Rough figures, taken from calculations and perturbed at random

## tetragonal InGaAs2 (space group P-4m2), Ru_{i} migration, ordered zinc-blende, q=+2
approximate r²SCAN results
remark: At the highest saddle the closed shell isn't the lowest electronic state; If the spin changes on the way, to 2 unpaired electrons, the barrier in r2SCAN could be as low as 0.74 eV; If the spin changes on the way, to 2 unpaired electrons, the barrier in HSE06 could be as low as 0.81 eV
migration barrier (within the (0 0 1) plane): 0.44 eV

## alpha-alumina, La incorporated on the Al sublattice
approximate HSE06 results
transition level above valence band (+1/0): 0.49 eV

## cubic boron arsenide (BAs) (space group F-43m), Ni_{i} migration, zinc-blende, q=0
approximate r²SCAN results
migration barrier (in all three dimensions): 1.13 eV

## monoclinic HZO (HfZrO4) (space group Pc), N incorporated on the O sublattice, ordered alloy structure
approximate HSE06 results
remark: the host may rearrange around N_O(+5); N_O(+5) may not be converged
transition level below conduction band (+5/+3): 4.41 eV

## 2H-tungsten diselenide, Re–vacancy complex (Re_{W}–V_{W})
approximate HSE06 results
remark: at or just beyond a band edge in HSE06
transition level above valence band (-2/-3): 1.97 eV

## cubic zinc telluride (ZnTe) (space group F-43m), migration of the In_{Zn}–V_{Zn} pair, zinc-blende, q=-1
approximate r²SCAN results
migration barrier (in all three dimensions): 1.6 eV

## α-quartz silica (space group P3221), Ge–N complex (Ge_{Si}–N_{O})
approximate HSE06 results
transition level above valence band (+2/+1): 0.28 eV

## zinc-blende GaAs (space group F-43m), Be on Ga's site next to a vacancy of As
approximate HSE06 results
remark: the host may rearrange around Be_Ga–v_As(-2)
transition level above valence band (0/-2): 0.93 eV

## cubic indium phosphide (InP) (space group F-43m), Ti_{i} migration, zinc-blende, q=+2, unpaired electrons: 2
approximate HSE06 results
migration barrier (in all three dimensions): 0.87 eV

## diamond-cubic Ge (space group Fd-3m), C on Ge's site next to N on Ge's site
approximate HSE06 results
binding energy (positive if they attract) (C_Ge(0) + N_Ge(-1) → C_Ge–N_Ge(-1)): 0.24 eV

## bixbyite indium oxide (space group Ia-3), Ti–O complex (Ti_{In}–O_{i})
approximate HSE06 results
binding energy (positive if they attract) (Ti_In(+1) + O_i(0) → Ti_In–O_i(+1)): 1.16 eV

## 2H-molybdenum disulfide (space group P63/mmc), Re–vacancy complex (Re_{Mo}–V_{Mo})
approximate HSE06 results
remark: the donor level of Re_Mo is probably too deep
binding energy (positive if they attract) (Re_Mo(0) + v_Mo(-2) → Re_Mo–v_Mo(-2)): 0.88 eV

## orthorhombic hafnium oxide (HfO2) (space group Pca21), P_{i} migration, polar orthorhombic, q=+5
approximate HSE06 results
migration barrier (along [0 0 1]): 1.52 eV

## silicon-I, monovacancy
approximate HSE06 results
transition level above valence band (+1/0): -0.17 eV

## alpha-gallium nitride, C–Mg complex (C_{Ga}–Mg_{Ga})
approximate HSE06 results
binding energy (positive if they attract) (C_Ga(+1) + Mg_Ga(-1) → C_Ga–Mg_Ga(0)): 0.85 eV

## fluorite calcium fluoride, vacancy–H complex (V_{Ca}–H_{i})
approximate HSE06 results
remark: the host may rearrange around v_Ca–H_i(+1)
transition level above valence band (+1/0): 1.31 eV

## 4H-silicon carbide, Ge–vacancy complex (Ge_{Si}–V_{Si})
approximate HSE06 results
remark: Ge_Si–v_Si can rearrange into a lower defect
transition level above valence band (-1/-2): 2.48 eV

## β-Ga2O3 (space group C2/m), Ti on Ga's site next to interstitial O
approximate HSE06 results
binding energy (positive if they attract) (between neutral defects): 1.02 eV

## beta-silicon nitride (space group P63/m), C–Ge complex (C_{N}–Ge_{Si})
approximate HSE06 results
binding energy (positive if they attract) (between neutral defects): 0.04 eV

## cubic yttrium oxide (space group Ia-3), Al–Ge complex (Al_{Y}–Ge_{Y})
approximate HSE06 results
binding energy (positive if they attract) (Al_Y(0) + Ge_Y(-1) → Al_Y–Ge_Y(-1)): 0.62 eV

## cubic carbon (C) (space group Fd-3m), O–C complex (O_{C}–C_{i})
approximate HSE06 results
binding energy (positive if they attract) (between neutral defects): 9.14 eV

## orthorhombic disilicon dinitride oxide (Si2N2O) (space group Cmc21), Al–C complex (Al_{Si}–C_{N})
approximate HSE06 results
binding energy (positive if they attract) (Al_Si(-1) + C_N(0) → Al_Si–C_N(-1)): -0.08 eV

## cubic Sc2O3 (space group Ia-3), Zr on Sc's site next to a vacancy of O
approximate HSE06 results
transition level above valence band (0/-1): 4.66 eV

## InGaZnO4 (space group P2/m), S migration by the interstitial mechanism, ordered crystalline, charge 0
approximate r²SCAN results
migration barrier (along [0 1 0]): 0.61 eV